Surrogate-model predictions

{"compound": "m-HfO2", "system": "F interstitial defect complexed with a Cu interstitial defect (F_i–Cu_i)", "method": "estimated HSE06", "remark": "shallow levels aren't counted", "transition level above valence band (+1/0) [eV]": 2.62}
{"compound": "alpha-quartz SiO2", "space_group": "P3221", "system": "vanadium interstitial defect complexed with substitutional As on the Si site", "method": "ML-HSE06", "remark": "shallow levels aren't counted", "transition level above valence band (+3/+2) [eV]": 1.49}
{"compound": "HfZrO4", "space_group": "Pc", "system": "substitutional Mg on the Hf site complexed with substitutional As on the O site (Mg_Hf–As_O), alloy with ordered site occupancy", "method": "ML-estimated HSE06", "remark": "shallow levels aren't counted", "transition level above valence band (+5/+3) [eV]": 1.27}
{"compound": "sapphire (Al2O3)", "system": "substitutional N on the O site complexed with substitutional Li on the Al site (N_O–Li_Al)", "method": "ML-predicted HSE06", "remark": "shallow levels aren't counted", "transition level above valence band (-1/-2) [eV]": 2.58}
{"compound": "wurtzite AlN", "system": "substitutional Mn on the Al site complexed with substitutional Mn on the Al site (Mn_Al–Mn_Al)", "method": "estimated HSE06", "remark": "shallow levels aren't counted", "transition level above valence band (-1/-2) [eV]": 3.06}
{"compound": "zinc blende BN", "system": "substitutional Li on the B site complexed with substitutional Li on the B site (Li_B–Li_B)", "method": "ML-predicted HSE06", "remark": "shallow levels aren't counted", "transition level above valence band (0/-1) [eV]": 1.57}
{"compound": "4H-SiC", "system": "C vacancy complexed with substitutional Sn on the C site (V_C–Sn_C)", "method": "estimated HSE06", "remark": "shallow levels aren't counted", "transition level above valence band (0/-1) [eV]": 2.62}
{"compound": "α-GaN", "system": "Ga on the N site complexed with substitutional Ag on the Ga site (Ga_N–Ag_Ga)", "method": "estimated HSE06", "remark": "shallow levels aren't counted", "transition level above valence band (0/-1) [eV]": 2.57}